# Output of a DFT surrogate for possibly hypothetical materials (not first-principles results)

β-Al0.5In0.5GaO3/β-Al1.5In0.5O3 on β-In0.25Ga1.75O3(001)
functional: an ML model of a dielectric-dependent hybrid with spin–orbit coupling
remark: this method failed a lab check
conduction band lineup (β-Al₁.₅In₀.₅O₃ measured from β-Al₀.₅In₀.₅GaO₃): 0.79 eV

BiSc₀.₅Al₀.₅O₃/AgNbO₃ heterojunction on CaTiO₃(001)
functional: an ML model of a dielectric-dependent hybrid with spin–orbit coupling
remark: this method failed a lab check
conduction band lineup (AgNbO₃ measured from BiAl₀.₅Sc₀.₅O₃): -1.19 eV